Estimated by a model fitted to DFT

1. m-hafnium oxide, tungsten-niobium pair (W_Hf–Nb_Hf): ML-estimated HSE06 (remark: shallow levels aren't counted) transition level below conduction band (-1/-2) 0.59 eV
2. rutile tin dioxide, iron-vacancy pair (Feᵢ–V_O): ML-predicted HSE06 (remark: shallow levels aren't counted) transition level below conduction band (+1/0) 0.02 eV